# Output of a DFT surrogate (not calculations)

| crystal | space group | method | remark | highest phonon wavenumber at q = 0 (without LO–TO splitting) [cm-1] |
|---|---|---|---|---|
| RbTaB2O6 | Pmn2_1 | ML-r2SCAN | without LO-TO splitting | 1525 |
| Cu2RhS3 | Pnnm | ML-r2SCAN+U+rVV10 | without LO-TO splitting | 390 |
| LaFeSi | P4/nmm | ML-r2SCAN | without LO-TO splitting | 320 |
| zinc acetylide | P4_2/mnm | ML-r2SCAN | without LO-TO splitting | 2076 |
| Sr3CaTa2O9 | P21/c | ML-r2SCAN | without LO-TO splitting | 836 |
| ZnGa2Se3S | P1 | ML-r2SCAN | without LO-TO splitting | 327 |
| Bi2Ti3O9 | Cc | ML-r2SCAN | without LO-TO splitting | 852 |
| Ba2La2NbSbO10 | P2_1/m | ML-r2SCAN | without LO-TO splitting | 795 |
| Ca3SiAs4 | Pnma | ML-HSEsol | without LO-TO splitting | 431 |
| BeMoO3F2 | Pmn2_1 | ML-HSE06 | without LO-TO splitting | 1156 |
| Ti2PtC | Cmcm | ML-r2SCAN | without LO-TO splitting | 658 |
| terbium(III) telluride | Fddd | ML-r2SCAN | without LO-TO splitting | 163 |
| HfSnTi2O7 | C2 | ML-r2SCAN | without LO-TO splitting | 824 |
| GdZn3As3 | P6_3/mmc | ML-r2SCAN | without LO-TO splitting | 238 |
| Cs2AuSi | I-42m | ML-HSE06+D3 | without LO-TO splitting | 392 |
| MgIn2Te2S2 | C2 | ML-r2SCAN+rVV10 | without LO-TO splitting | 337 |
| Ba3TlS4Br | Pnma | ML-r2SCAN+rVV10 | without LO-TO splitting | 339 |
| Y2In2Se5 | P3m1 | ML-r2SCAN+rVV10 | without LO-TO splitting | 251 |
| In2GaSb3 | Imma | ML-r2SCAN+rVV10 | without LO-TO splitting | 200 |
| HfCuSn | P6_3mc | ML-r2SCAN | without LO-TO splitting | 208 |
| calcium cyanamide | R-3m | ML-r2SCAN | without LO-TO splitting | 2102 |
| MnMoC2 | Pbcm | ML-r2SCAN | without LO-TO splitting | 820 |
| Zn2SiSe4 | I-4 | ML-r2SCAN | without LO-TO splitting | 419 |
| Mg3Al4C4S | R-3m | ML-r2SCAN | without LO-TO splitting | 711 |
| Be5Zn15SeS3O16 | I-4 | ML-r2SCAN | without LO-TO splitting | 774 |
| CuMg15Ni16O32 | I4/mmm | ML-r2SCAN+U | without LO-TO splitting | 616 |
| Ba6MgSi4Ag2Te16 | P2_1/m | ML-r2SCAN+rVV10 | without LO-TO splitting | 390 |
| cotunnite-type thoria | - | ML-HSE06+D3 | without LO-TO splitting | 593 |
| BaLa5SiGeTe9 | P-42m | ML-r2SCAN+rVV10 | without LO-TO splitting | 240 |
| ErGaO3 | P-1 | ML-PBE0 | without LO-TO splitting | 766 |
| LaAg(SeO4)2 | P-1 | ML-r2SCAN | without LO-TO splitting | 902 |
| NbVIn2Bi2O11 | P-1 | ML-r2SCAN | without LO-TO splitting | 904 |